Machine-learning estimates, not calculations

I41/amd YSi2(101) on Fm-3m TaN(100) was studied in ML-predicted r²SCAN+rVV10, where its ideal work of separation equals 1.75 J/m^2.
the fcc Al(100)/α2-Ti3Al(20-21) interface was studied in ML-predicted r²SCAN+rVV10, where its ideal work of separation equals 3.62 J/m^2.
Within ML-predicted r²SCAN+rVV10, the cubic SrMg(100)/tetragonal TiAlN2(110) [rock salt (100)] interface is found to have an ideal work of separation of 1.27 J/m^2.
the tetragonal Sn(101)/cubic V3Ge(111) interface was studied in ML-predicted r²SCAN+rVV10, where its ideal work of separation equals 3 J/m^2.
Within ML-predicted r²SCAN+rVV10, Fm-3m Co2MnSi(110) on Fd-3m LaRh2(100) is found to have an ideal work of separation of 3.31 J/m^2.
Fm-3m LaH2(111) on Pbcn Mo2C(010) was studied in ML-predicted r²SCAN+rVV10, where its ideal work of separation equals 2.81 J/m^2.
the hexagonal Zr3Al3C5(0001)/rhombohedral PdCoO2(0001) interface was studied in ML-predicted r²SCAN+rVV10, where its ideal work of separation equals 5.45 J/m^2.
Within ML-predicted r²SCAN+rVV10, the D022 NbGa3(101)/hexagonal Li3P(0001) interface (remark: this method failed a lab check: work of separation) is found to have an ideal work of separation of 1.34 J/m^2.
Within ML-predicted r²SCAN+rVV10, the zinc-blende BeTe(100)/tetragonal CdSnP2(100) interface is found to have an ideal work of separation of 0.8 J/m^2.
Within ML-predicted r²SCAN+rVV10, the monoclinic NbAs2(10-1)/bcc K(110) interface is found to have an ideal work of separation of 1.26 J/m^2.
Within ML-predicted r²SCAN+rVV10, the orthorhombic HfSi(001)/rock-salt LiI(110) interface (remark: this method failed a lab check: work of separation) is found to have an ideal work of separation of 0.5 J/m^2.
the orthorhombic Pt2Ge3(100)/orthorhombic Pd2B(010) interface was studied in ML-predicted r²SCAN+rVV10, where its ideal work of separation equals 2.62 J/m^2.
Within ML-predicted r²SCAN+rVV10, the monoclinic Pd7Se2(100)/monoclinic Ta2O5(100) interface (remark: this method failed a lab check: work of separation) is found to have an ideal work of separation of 0.84 J/m^2.
Within ML-predicted r²SCAN+rVV10, P4/mmm TiAl(110) on Fm-3m Ir2P(111) is found to have an ideal work of separation of 4.17 J/m^2.
P6/mmm LaGa2(10-12) on I-42d MgGeAs2(001) was studied in ML-predicted r²SCAN+rVV10 (remark: this method failed a lab check: work of separation), where its ideal work of separation equals 2.06 J/m^2.
the rhombohedral Pt3Te4(0001)/tetragonal Ti5Se4(100) interface was studied in ML-predicted r²SCAN+rVV10, where its ideal work of separation equals 0.49 J/m^2.